Estimated by a model fitted to DFT

At the surrogate r2SCAN+rVV10 level, the interface between In(101) and molybdenum disilicide-type MoSi2(101) (remark: this method has passed no lab check, and failed one on pairs that react) shows a work of separation W_sep of 1.7 J m-2.
According to surrogate r2SCAN+rVV10, the interface between Rh(111) and CuAl2-type W2B(101) (remark: this method has passed no lab check, and failed one on pairs that react) has a work of separation W_sep of 5.51 J m-2.
According to surrogate r2SCAN+rVV10, P-6m2 WC(10-10) on Pm-3m NdCd(111) has a work of separation W_sep of 3.05 J m-2.
At the surrogate r2SCAN+rVV10 level, the interface between Sc(0001) and CrB-type YSi(010) (remark: this method has passed no lab check, and failed one on pairs that react) shows a work of separation W_sep of 2.05 J m-2.
At the surrogate r2SCAN+rVV10 level, monoclinic CuAl(10-1) on top of orthorhombic HfSi2(010) shows a work of separation W_sep of 3.19 J m-2.
According to surrogate r2SCAN+rVV10, rhombohedral KLaTe2(0001) on top of α-BaCu2S2(001) has a work of separation W_sep of 0.74 J m-2.
At the surrogate r2SCAN+rVV10 level, tetragonal NbPd3(101) on top of tetragonal V8N(100) shows a work of separation W_sep of 4.82 J m-2.
According to surrogate r2SCAN+rVV10, P4/mbm RbAlF4(100) on 4H SiC(0001)A has a work of separation W_sep of 1.38 J m-2.
According to surrogate r2SCAN+rVV10, the interface between Au(001) and orthorhombic perovskite-type CaSnO3(001) (remark: this method failed a lab check: a work of adhesion's change between two substrates) has a work of separation W_sep of 1.05 J m-2.
According to surrogate r2SCAN+rVV10, fcc Ni(100) on top of cubic ThN(100) has a work of separation W_sep of 3.1 J m-2.
According to surrogate r2SCAN+rVV10, P63/mmc Ti2AlN(0001) on Pmmn Ag3Sn(100) has a work of separation W_sep of 3.66 J m-2.
According to surrogate r2SCAN+rVV10, CsCl-type PrCd(111) on top of hexagonal ScB2(0001) has a work of separation W_sep of 3.87 J m-2.
According to surrogate r2SCAN+rVV10, orthorhombic YGe3(010) on top of monoclinic ZrSe3(101) (remark: this method failed a lab check: work of separation) has a work of separation W_sep of 2.87 J m-2.
According to surrogate r2SCAN+rVV10, fcc Pt(100) on top of cubic YMg(111) has a work of separation W_sep of 4.55 J m-2.
According to surrogate r2SCAN+rVV10, Fd-3m Si(110) on Cmcm Sr2Ta2O7(010) has a work of separation W_sep of 0.96 J m-2.
At the surrogate r2SCAN+rVV10 level, monoclinic Hf2Te(001) on top of trigonal BaMg2Bi2(10-11) (remark: this method failed a lab check: work of separation) shows a work of separation W_sep of 0.65 J m-2.
According to surrogate r2SCAN+rVV10, hexagonal Nb3S4(11-20) on top of tetragonal PdHg(101) has a work of separation W_sep of 0.8 J m-2.
According to surrogate r2SCAN+rVV10, C2/m Ni3Sn4(001) on P63/mmc La(0001) has a work of separation W_sep of 2.49 J m-2.
At the surrogate r2SCAN+rVV10 level, Cmcm VB(010) on Pm-3m YPd3(111) shows a work of separation W_sep of 3.59 J m-2.
According to surrogate r2SCAN+rVV10, cubic GeTe(111) on top of hexagonal BeO(11-20) has a work of separation W_sep of 0.3 J m-2.
At the surrogate r2SCAN+rVV10 level, hexagonal Tb(10-11) on top of orthorhombic TiSi(210) shows a work of separation W_sep of 2.64 J m-2.
At the surrogate r2SCAN+rVV10 level, Al(111) on ZnGa2O4(001) (spinel structure) (remark: this method failed a lab check: a work of adhesion's change between two substrates) shows a work of separation W_sep of 1.25 J m-2.
According to surrogate r2SCAN+rVV10, P4/mbm Hf3Si2(100) on Fd-3m C(110) (remark: this method failed a lab check: work of separation) has a work of separation W_sep of 4.57 J m-2.
At the surrogate r2SCAN+rVV10 level, hexagonal Hf(0001) on top of hexagonal Ru(10-10) shows a work of separation W_sep of 5.95 J m-2.
At the surrogate r2SCAN+rVV10 level, tetragonal CoSn2(101) on top of cubic LiCl(100) (remark: this method failed a lab check: work of separation) shows a work of separation W_sep of 0.22 J m-2.
At the surrogate r2SCAN+rVV10 level, the interface between NiAl(110) and Al-terminated γ-LiAlO2-type LiAlO2(101) (remark: this method failed a lab check: a work of adhesion's change between two substrates) shows a work of separation W_sep of 1.79 J m-2.
According to surrogate r2SCAN+rVV10, body-centered tetragonal In(001) on top of cubic Co2MnGa(100) has a work of separation W_sep of 2.74 J m-2.
According to surrogate r2SCAN+rVV10, P-6m2 WC(11-20) on I4/mmm Ba4Sb2O(101) (remark: this method failed a lab check: work of separation) has a work of separation W_sep of 1.84 J m-2.
At the surrogate r2SCAN+rVV10 level, Cmcm TaB(111) on Pm-3m SrZrO3(100) (remark: this method failed a lab check: work of separation) shows a work of separation W_sep of 1.7 J m-2.
At the surrogate r2SCAN+rVV10 level, cubic C(100) on top of orthorhombic Gd3GaO6(110) shows a work of separation W_sep of 1.69 J m-2.
At the surrogate r2SCAN+rVV10 level, tetragonal Hf5Te4(110) on top of c-BN(110) (remark: this method failed a lab check: work of separation) shows a work of separation W_sep of 1.03 J m-2.
According to surrogate r2SCAN+rVV10, rhombohedral Ti8C5(01-15) on top of orthorhombic K2PtS2(011) (remark: this method failed a lab check: work of separation) has a work of separation W_sep of 1.07 J m-2.